amorphous (SiO₂)₀.₆₂(B₂O₃)₀.₂₆₆(TeO₂)₀.₁₁₄ | ML-r²SCAN with HSE06's shift (remark: a learned potential made the glass; this method failed a lab check) | estimated Tauc gap 5.3 eV
amorphous Hf85Zr9Ta6 oxide | ML-r²SCAN with HSE06's shift (remark: a learned potential made the glass; this method failed a lab check) | estimated Tauc gap 5.2 eV
amorphous Zr₀.₉₅B₀.₀₅O₀.₃₅₉N₁.₀₇₇ | ML-r²SCAN with HSE06's shift (remark: a learned potential made the glass; this method failed a lab check) | estimated Tauc gap 2.7 eV
amorphous Zn45Sn25W16Pb14 oxide | ML-r²SCAN with HSE06's shift (remark: a learned potential made the glass; this method failed a lab check) | estimated Tauc gap 3.4 eV
amorphous Si61Hf31Al8 oxynitride with 40% N | ML-r²SCAN with HSE06's shift (remark: a learned potential made the glass; this method failed a lab check) | estimated Tauc gap 4.3 eV
amorphous Ga₁₄Se₈₆ | ML-r²SCAN with HSE06's shift (remark: a learned potential made the glass; this method failed a lab check) | estimated Tauc gap 1.3 eV
amorphous W₁₅Si₄₉Te₃₆ | ML-r²SCAN with HSE06's shift (remark: a learned potential made the glass; this method failed a lab check) | estimated Tauc gap 1.2 eV
amorphous Hf₀.₄₆Al₀.₄₁Y₀.₁₃O₀.₈₁₂N₀.₆₁₂ | ML-r²SCAN with HSE06's shift (remark: a learned potential made the glass; this method failed a lab check) | estimated Tauc gap 3.7 eV
amorphous Zr80Te10Ti6N4 oxide | ML-r²SCAN with HSE06's shift (remark: a learned potential made the glass; this method failed a lab check) | estimated Tauc gap 4.2 eV
amorphous (Al₂O₃)₀.₃₉₉(HfO₂)₀.₄₀₆(BaO)₀.₁₉₆ | ML-r²SCAN with HSE06's shift (remark: a learned potential made the glass; this method failed a lab check) | estimated Tauc gap 5.8 eV
amorphous Ta77Si19Hf4 oxide | ML-r²SCAN with HSE06's shift (remark: a learned potential made the glass; this method failed a lab check) | estimated Tauc gap 4.8 eV
amorphous Sb₁₁Te₇₂Se₁₇ | ML-r²SCAN with HSE06's shift (remark: a learned potential made the glass; this method failed a lab check) | estimated Tauc gap 0.6 eV
amorphous (SiO₂)₀.₆(GeO₂)₀.₃₁(SrO)₀.₀₉ | ML-r²SCAN with HSE06's shift (remark: a learned potential made the glass; this method failed a lab check) | estimated Tauc gap 5.6 eV
amorphous (Nb₂O₅)₀.₈₀₂(WO₃)₀.₁₉₈ | ML-r²SCAN with HSE06's shift (remark: a learned potential made the glass; this method failed a lab check) | estimated Tauc gap 4.1 eV
amorphous Hf47Zr33Ba20 oxide | ML-r²SCAN with HSE06's shift (remark: a learned potential made the glass; this method failed a lab check) | estimated Tauc gap 5.4 eV
amorphous Al₀.₇₄Mg₀.₂₆O₁.₀₁₃N₀.₂₃₈ | ML-r²SCAN with HSE06's shift (remark: a learned potential made the glass; this method failed a lab check) | estimated Tauc gap 4.4 eV
amorphous TaAlBOxNy (Ta:Al:B = 51:26:23, O:N = 50:50) | ML-r²SCAN with HSE06's shift (remark: a learned potential made the glass; this method failed a lab check) | estimated Tauc gap 3.4 eV
amorphous Ge₁₄Sb₁₉Se₆₇ | ML-r²SCAN with HSE06's shift (remark: a learned potential made the glass; this method failed a lab check) | estimated Tauc gap 1.5 eV
amorphous (SiO₂)₀.₅₂₁(B₂O₃)₀.₁₈₃(GeO₂)₀.₂₉₆ | ML-r²SCAN with HSE06's shift (remark: a learned potential made the glass; this method failed a lab check) | estimated Tauc gap 6.2 eV
amorphous Ge₁₁Sb₃₂Te₅₇ | ML-r²SCAN with HSE06's shift (remark: a learned potential made the glass; this method failed a lab check) | estimated Tauc gap 0.6 eV
amorphous Si0.75Al0.2Mg0.05O1.85 | ML-r²SCAN with HSE06's shift (remark: a learned potential made the glass; this method failed a lab check) | estimated Tauc gap 6.8 eV
amorphous (Ta₂O₅)₀.₆₅(Nb₂O₅)₀.₂₄(Lu₂O₃)₀.₁₁ | ML-r²SCAN with HSE06's shift (remark: a learned potential made the glass; this method failed a lab check) | estimated Tauc gap 4.4 eV
amorphous (Ta₂O₅)₀.₇₃(Al₂O₃)₀.₁₆(Bi₂O₃)₀.₁₁ | ML-r²SCAN with HSE06's shift (remark: a learned potential made the glass; this method failed a lab check) | estimated Tauc gap 4.6 eV
amorphous Hf₂₆As₇Te₆₇ | ML-r²SCAN with HSE06's shift (remark: a learned potential made the glass; this method failed a lab check) | estimated Tauc gap 1.2 eV
amorphous (ZnO)₀.₉₃(Li₂O)₀.₀₇ | ML-r²SCAN with HSE06's shift (remark: a learned potential made the glass; this method failed a lab check) | estimated Tauc gap 2.3 eV
amorphous (Al₂O₃)₀.₃₀₃(ZrO₂)₀.₃₉₄(Nb₂O₅)₀.₁₀₆(HfO₂)₀.₁₉₇ | ML-r²SCAN with HSE06's shift (remark: a learned potential made the glass; this method failed a lab check) | estimated Tauc gap 4.5 eV
amorphous P₁₂Se₂₈S₆₀ | ML-r²SCAN with HSE06's shift (remark: a learned potential made the glass; this method failed a lab check) | estimated Tauc gap 2.1 eV
amorphous Sn73In20Nb7 oxide | ML-r²SCAN with HSE06's shift (remark: a learned potential made the glass; this method failed a lab check) | estimated Tauc gap 2.5 eV
amorphous Ti₉As₂₀Sb₃₁Te₄₀ | ML-r²SCAN with HSE06's shift (remark: a learned potential made the glass; this method failed a lab check) | estimated Tauc gap 0.7 eV
amorphous (ZrO₂)₀.₆₀₅(Nb₂O₅)₀.₁₆₃(TiO₂)₀.₂₃₃ | ML-r²SCAN with HSE06's shift (remark: a learned potential made the glass; this method failed a lab check) | estimated Tauc gap 4.3 eV
amorphous (B₂O₃)₀.₂₈₂(SiO₂)₀.₄₉₃(Na₂O)₀.₁₂₇(SnO₂)₀.₀₉₉ | ML-r²SCAN with HSE06's shift (remark: a learned potential made the glass; this method failed a lab check) | estimated Tauc gap 5.5 eV
amorphous (CaO)₀.₅₄(PbO)₀.₃₁(Ta₂O₅)₀.₁₀₃(Nb₂O₅)₀.₀₄₆ | ML-r²SCAN with HSE06's shift (remark: a learned potential made the glass; this method failed a lab check) | estimated Tauc gap 3.6 eV